Machine-learning estimates (not calculations):

| Compound | Symmetry | Case | Functional | Remark | Result |
|---|---|---|---|---|---|
| Dy3ONSe2 | C2/m | Se on N's site, in the growth that favours it most | ML-r2SCAN with HSE06 band edges | further charges may be stable | formation energy with the Fermi level at midgap 0.76 eV |
| BaS2 | C2/c | magnesium replacing sulfur | ML-HSE | further charges may be stable | (−/0) charge transition level above the VBM 2.27 eV |
| Rb2Sr2CaPd3O7 | Pmn21 | - | ML-r²SCAN | - | rigidity modulus 35.7 GPa |
| Ba8Zn2Ga | C2/m | - | ML-r²SCAN | - | rigidity modulus 6.9 GPa |
| amorphous W52P15Ti26Zr7 | - | - | ML-r²SCAN | a learned potential made the glass | formation energy relative to the pure elements -0.10 eV/atom |
| TaMnP | P-62m | - | ML-r²SCAN | - | bulk elastic modulus 203 GPa |
| Ti2NbGa | Fm-3m | - | ML-r²SCAN | - | unscreened plasma frequency 4.00 eV |
| Pm-3m LiTl(110) on Fm-3m MgO(100) | - | - | ML-r2SCAN+rVV10 | this method failed a lab check | work per unit area to separate the interface into two free surfaces 0.56 J m-2 |